According to ML-r2SCAN with HSE06 band edges, TiB on AlSb(001) (remark: this method failed a lab check) has an electron barrier of 0.97 eV. At the ML-r2SCAN with HSE06 band edges level, the V₃Sb/BAs (001) contact (remark: this method failed a lab check) shows an electron barrier of 1.16 eV. At the ML-r2SCAN with HSE06 band edges level, the YAu/Si (110) contact, with interfacial Ti (remark: this method failed a lab check) shows an electron barrier of 0.38 eV. At the ML-r2SCAN with HSE06 band edges level, the PdTe/CdS (101̄0) contact (remark: this method failed a lab check) shows an electron barrier of 0.71 eV. At the ML-r2SCAN with HSE06 band edges level, the Sr/AlN (0001̄) contact (remark: this method failed a lab check) shows an electron barrier of 3.35 eV. At the ML-r2SCAN with HSE06 band edges level, Nb5Te4 on Si(001) (remark: this method failed a lab check) shows an electron barrier of 0.44 eV. According to ML-r2SCAN with HSE06 band edges, the TiAl₂/ZnO (0001) contact (remark: this method failed a lab check) has an electron barrier of -0.80 eV. According to ML-r2SCAN with HSE06 band edges, the AuIn₂/Si (001) contact (remark: this method failed a lab check) has an electron barrier of 0.67 eV. According to ML-r2SCAN with HSE06 band edges, ScAl3 on 6H-SiC(000-1) (remark: this method failed a lab check) has an electron barrier of 1.94 eV. At the ML-r2SCAN with HSE06 band edges level, the WB₂/Ge (110) contact (remark: this method failed a lab check) shows an electron barrier of 0.48 eV. At the ML-r2SCAN with HSE06 band edges level, the YCu₂/GaSb (001) contact (remark: this method failed a lab check) shows an electron barrier of 0.09 eV. At the ML-r2SCAN with HSE06 band edges level, the Nb₃Ir/InP (110) contact (remark: this method failed a lab check) shows an electron barrier of 0.33 eV. According to ML-r2SCAN with HSE06 band edges, the Ru₂B₃/c-BN (001) contact (remark: this method failed a lab check) has an electron barrier of 3.14 eV. At the ML-r2SCAN with HSE06 band edges level, the YRh₅/CdSe (0001) contact (remark: this method failed a lab check) shows an electron barrier of -0.44 eV. At the ML-r2SCAN with HSE06 band edges level, the Nb₂AlC/BeTe (110) contact (remark: this method failed a lab check) shows an electron barrier of 1.61 eV. According to ML-r2SCAN with HSE06 band edges, the Zr₅Te₄/Si (110) contact (remark: this method failed a lab check) has an electron barrier of 0.44 eV. At the ML-r2SCAN with HSE06 band edges level, the NbS/Si (001) contact (remark: this method failed a lab check) shows an electron barrier of 0.25 eV. At the ML-r2SCAN with HSE06 band edges level, the ZrH/6H-SiC (0001) contact (remark: this method failed a lab check) shows an electron barrier of 0.72 eV. According to ML-r2SCAN with HSE06 band edges, the ScAg₄/AlGaSb₂ (001) contact (remark: this method failed a lab check) has an electron barrier of 0.26 eV. At the ML-r2SCAN with HSE06 band edges level, the PdGa₅/4H-SiC (0001) contact (remark: this method failed a lab check) shows an electron barrier of 1.45 eV. At the ML-r2SCAN with HSE06 band edges level, LaSn3 on CdSe(10-10) (remark: this method failed a lab check) shows an electron barrier of -0.37 eV. At the ML-r2SCAN with HSE06 band edges level, the CuSe₂/InAlP₂ (110) contact (remark: this method failed a lab check) shows an electron barrier of 1.24 eV. According to ML-r2SCAN with HSE06 band edges, YIr2 on InAs(001) (remark: this method failed a lab check) has an electron barrier of -0.57 eV. According to ML-r2SCAN with HSE06 band edges, HfIr3 on 6H-SiC(0001) (remark: this method failed a lab check) has an electron barrier of 1.18 eV. At the ML-r2SCAN with HSE06 band edges level, the YIr/α-Ga₂O₃ (0001) contact (remark: this method failed a lab check) shows an electron barrier of 0.27 eV. At the ML-r2SCAN with HSE06 band edges level, the PdSn₃/Ga₂AsSb (001) contact (remark: this method failed a lab check) shows an electron barrier of 0.18 eV. According to ML-r2SCAN with HSE06 band edges, the Pd/AlN (0001̄) contact (remark: this method failed a lab check) has an electron barrier of 3.70 eV. At the ML-r2SCAN with HSE06 band edges level, the YNi/c-BN (001) contact (remark: this method failed a lab check) shows an electron barrier of 3.48 eV. At the ML-r2SCAN with HSE06 band edges level, the AgZn/c-BN (110) contact (remark: this method failed a lab check) shows an electron barrier of 2.01 eV. At the ML-r2SCAN with HSE06 band edges level, the HfSn/AlGaN₂ (101̄0) contact (remark: this method failed a lab check) shows an electron barrier of 1.34 eV. According to ML-r2SCAN with HSE06 band edges, the Ti₃Pt/c-BN (110) contact (remark: this method failed a lab check) has an electron barrier of 3.23 eV. According to ML-r2SCAN with HSE06 band edges, the Nb₃Os/Si (001) contact, with interfacial Sc (remark: this method failed a lab check) has an electron barrier of 0.32 eV.